Machine-learning estimates for materials that may not exist (not calculations)

ML-r2SCAN run on CaLa3Zn8Cu2Sn7 (space group P-3m1) finished: sunlight absorbed by an opaque piece = 42.0 %
ML-r2SCAN run on Zr3Cu4Ge6 (space group I4/mmm) finished: sunlight absorbed by an opaque piece = 41.6 %
ML-r2SCAN run on LaCe3ScNb2N8 (space group P3m1) finished: sunlight absorbed by an opaque piece = 63.7 %
ML-r2SCAN run on SrMgOs2Ga2 (space group P-3m1) finished: sunlight absorbed by an opaque piece = 45.3 %